Calculated results with some random noise added

formula & space group & case & functional & remark & result \\
\hline
HZO & Pc & Mg–W defect pair (Mg$_\text{Hf}$–W$_\text{Hf}$), an ordered alloy & approximate HSE & some electrons of Mg_Hf–W_Hf(-5) may be the host's own; Mg_Hf–W_Hf(-5) may not be converged; some electrons of Mg_Hf–W_Hf(-6) may be the host's own; Mg_Hf–W_Hf(-6) may not be converged & E(6-/5-) - E$_{VBM}$ 5.46 eV \\
zinc-blende ZnS & F-43m & Na on Zn's site next to a vacancy of Zn & approximate HSE & the host may rearrange around Na_Zn–v_Zn(0); Na_Zn–v_Zn can rearrange into a lower defect & binding energy of the complex (> 0 is attractive) for neutral pair from neutral constituents 1.25 eV \\
rutile tin dioxide & P4$_2$/mnm & vacancy–vacancy defect pair (V$_\text{O}$–V$_\text{O}$) & approximate HSE & - & binding energy of the complex (> 0 is attractive) for neutral pair from neutral constituents 0.9 eV \\
wurtzite gallium nitride & P6$_3$mc & C–Mn defect pair (C$_\text{Ga}$–Mn$_\text{Ga}$) & approximate HSE & - & binding energy of the complex (> 0 is attractive) for neutral pair from neutral constituents 1.79 eV \\
Ga2O3 & C2/m & Sb migration by the interstitial mechanism, β-phase, charge +3 & approximate r²SCAN & - & [0 1 0] migration barrier 0.58 eV \\
germanium-I & - & B–P defect pair (B$_\text{Ge}$–P$_\text{Ge}$) & approximate HSE & - & binding energy of the complex (> 0 is attractive) for Fermi energy at the conduction band edge 0.01 eV \\
sapphire (alumina) & - & N–Zr defect pair (N$_\text{O}$–Zr$_\text{Al}$) & approximate HSE & - & E(+/2+) - E$_{VBM}$ 0.85 eV \\
3C-silicon carbide & F-43m & B–vacancy defect pair (B$_\text{C}$–V$_\text{Si}$) & approximate HSE & B_C–v_Si(+1) can rearrange into a lower defect; v_Si can rearrange into a lower defect & binding energy of the complex (> 0 is attractive) for B$_\text{C}$ (q = +1) + V$_\text{Si}$ (q = 0) → (B$_\text{C}$–V$_\text{Si}$) (q = +1) 1.98 eV \\